Machine-learning estimates, not calculations

Within ML-r²SCAN+rVV10, InGaP2(112) [zincblende (110)] on a cubic La2O3(110) substrate is found to have a work of separation (WoS) of 1.43 J m⁻². LaPt2(100) on an AlInN2(100) [wurtzite (11-20)] substrate was studied in ML-r²SCAN+rVV10 (remark: this method failed a lab check: work of separation), where its work of separation (WoS) equals 2.59 J m⁻². the Ru-terminated RuSi(111)/RuAl(110) interface was studied in ML-r²SCAN+rVV10 (remark: this method has passed no lab check, and failed one on pairs that react), where its interfacial cleavage energy equals 3.77 J m⁻². Within ML-r²SCAN+rVV10, FeAl3Si2(001) on a Cu2ZnGeTe4(001) substrate (remark: this method failed a lab check: work of separation) is found to have a work of separation (WoS) of 1.87 J m⁻². P4/mbm Hf3Si2(110) on Fm-3m Rb2PbCl6(110) was studied in ML-r²SCAN+rVV10 (remark: this method failed a lab check: work of separation), where its work of separation (WoS) equals 3.2 J m⁻². SrZnF4(001) on a Ca3Ti2O7(100) substrate was studied in ML-r²SCAN+rVV10, where its work of separation (WoS) equals 1.37 J m⁻². P4/mmm FePt(101) on P6222 TaGe2(10-11) was studied in ML-r²SCAN+rVV10, where its work of separation (WoS) equals 3.22 J m⁻². InGaO3(10-12) on an AgCd2GaS4(100) substrate was studied in ML-r²SCAN+rVV10, where its work of separation (WoS) equals 1.19 J m⁻². Within ML-r²SCAN+rVV10, Immm V3B4(001) on P4/mmm TaRu(101) is found to have a work of separation (WoS) of 5.19 J m⁻². Within ML-r²SCAN+rVV10, Pbam Ru5Si3(110) on I-4 BAsO4(100) (remark: this method failed a lab check: work of separation) is found to have a work of separation (WoS) of 1.19 J m⁻². Within ML-r²SCAN+rVV10, P-6m2 WC(10-10) on P4/mmm NbRu(110) is found to have a work of separation (WoS) of 5.4 J m⁻². Within ML-r²SCAN+rVV10, ScTe(10-10) on an Ir(100) substrate is found to have a work of separation (WoS) of 2.65 J m⁻². Within ML-r²SCAN+rVV10, YZn(110) on a Ba3SiO5(001) substrate (remark: this method failed a lab check: work of separation) is found to have a work of separation (WoS) of 1.22 J m⁻². P63/mmc Ta3AlC2(0001) on P63/mmc Ti2AlN(0001) was studied in ML-r²SCAN+rVV10, where its work of separation (WoS) equals 6.26 J m⁻². Ta2C(0001) on a LaTaO4(100) substrate was studied in ML-r²SCAN+rVV10 (remark: this method failed a lab check: work of separation), where its work of separation (WoS) equals 1.59 J m⁻². the Ni2Si(100)/Fe(110) interface was studied in ML-r²SCAN+rVV10 (remark: this method has passed no lab check, and failed one on pairs that react), where its interfacial cleavage energy equals 4.31 J m⁻². Within ML-r²SCAN+rVV10, Cmcm Pd3S(110) on Im-3m Mo(110) is found to have a work of separation (WoS) of 3.93 J m⁻². ScB2(10-11) on a triclinic HfZrO4(110) [baddeleyite (110)] substrate was studied in ML-r²SCAN+rVV10 (remark: this method failed a lab check: work of separation), where its work of separation (WoS) equals 1.57 J m⁻². Within ML-r²SCAN+rVV10, Fe3Al(110) on a CuGaSe2(101) substrate (remark: this method failed a lab check: work of separation) is found to have a work of separation (WoS) of 1.81 J m⁻². Within ML-r²SCAN+rVV10, FePt(100) on a Bi2O2Te(103) substrate (remark: this method failed a lab check: work of separation) is found to have a work of separation (WoS) of 1.84 J m⁻². P42/mnm TaO2(110) on Pm-3m BaSnO3(100) was studied in ML-r²SCAN+rVV10 (remark: this method failed a lab check: work of separation), where its work of separation (WoS) equals 2.52 J m⁻². Within ML-r²SCAN+rVV10, HgF2(100) on a Li2O(111) substrate is found to have a work of separation (WoS) of 0.77 J m⁻². Within ML-r²SCAN+rVV10, Pnnm CrB4(101) on Imm2 Cu2SnTe3(101) is found to have a work of separation (WoS) of 1.57 J m⁻². Within ML-r²SCAN+rVV10, Mo3Te4(01-12) on a Cu2SiS3(010) substrate (remark: this method failed a lab check: work of separation) is found to have a work of separation (WoS) of 0.47 J m⁻². Within ML-r²SCAN+rVV10, the LiNbO3(11−20)/K(110) interface (remark: this method failed a lab check: a work of adhesion's change between two substrates) is found to have an interfacial cleavage energy of 0.91 J m⁻². Within ML-r²SCAN+rVV10, HoAs(100) on a NbP(001) substrate is found to have a work of separation (WoS) of 2.49 J m⁻². PdS2(001) on a ZnGeP2(100) substrate was studied in ML-r²SCAN+rVV10, where its work of separation (WoS) equals 0.35 J m⁻². KHgF3(110) on a HfSe3(001) substrate was studied in ML-r²SCAN+rVV10, where its work of separation (WoS) equals 0.29 J m⁻². Within ML-r²SCAN+rVV10, Pb(111) on a MgO(100) substrate (remark: this method failed a lab check: work of separation) is found to have a work of separation (WoS) of 0.44 J m⁻². Within ML-r²SCAN+rVV10, InN(10-10) on a Nd2O2Se(0001) substrate is found to have a work of separation (WoS) of 1.28 J m⁻². CoGe2(201) on a MgAl2O4(110) substrate was studied in ML-r²SCAN+rVV10 (remark: this method failed a lab check: work of separation), where its work of separation (WoS) equals 0.89 J m⁻². Pd(100) on a MgAl2O4(111) substrate was studied in ML-r²SCAN+rVV10 (remark: this method failed a lab check: work of separation), where its work of separation (WoS) equals 2.02 J m⁻².